Lu3In6Ir3Pd8S3 (Cm); ML-r2SCAN; plasma frequency 2.82 eV
Y2Ti4CoSn (Pmm2); ML-r2SCAN; plasma frequency 1.78 eV